ML-r²SCAN+rVV10 predicts that ZrSe3 monolayer/Pd(100) has an unrelaxed work of adhesion of 2.00 J/m².